Surrogate-model predictions

estimated HSE06 gives C on N's site next to Na on Ga's site in wurtzite GaN (P63mc) an E_bind for neutral defects (positive if bound) of 1.19 eV.
ML-estimated HSE06 predicts that the complex formed by F incorporated on the O sublattice and interstitial Ni in monoclinic HfO2 (P21/c) has an E_bind for neutral defects (positive if bound) of 0.76 eV.
surrogate HSE06 gives the complex formed by In incorporated on the C sublattice and a vacancy on the Si sublattice in 4H-SiC an E_bind for In_C (q = -1) + V_Si (q = -1) → (In_C–V_Si) (q = -2) (positive if bound) of 3.68 eV.
estimated HSE06 gives the complex formed by interstitial Cl and interstitial Fe in Si an E_bind for p-type limit, E_F = E_v (positive if bound) of 0.01 eV.
ML-HSE06 gives the complex formed by Ca incorporated on the Zn sublattice and Cl incorporated on the O sublattice in zinc oxide (ZnO) an E_bind for E_F = E_v + E_g/2 (positive if bound) of -0.08 eV.
ML-estimated HSE06 gives the complex formed by O incorporated on the N sublattice and interstitial Mn in aluminum nitride (AlN) an E_bind for E_F = E_v + E_g/2 (positive if bound) of -0.13 eV.
ML-HSE06 gives the complex formed by In incorporated on the Al sublattice and Ti incorporated on the Al sublattice in sapphire (Al2O3) an E_bind for In_Al (q = 0) + Ti_Al (q = +1) → (In_Al–Ti_Al) (q = +1) (positive if bound) of 0.07 eV.